Machine-learning estimates, not calculations

- Pbcn BiVO4(010) on R-3m BaTiF6(10-10): ML-r²SCAN+rVV10 work of separation 0.4 J m⁻²
- Fm-3m K2O(110) on F-43m CdSe(110): ML-r²SCAN+rVV10 work of separation 1.1 J m⁻²
- hexagonal NbSi2(0001)/bcc Cr(111): ML-r²SCAN+rVV10 work of separation 3.9 J m⁻²
- cubic Ir(100)/cubic CsF(110): ML-r²SCAN+rVV10 (remark: this method failed a lab check: work of separation) work of separation 0.7 J m⁻²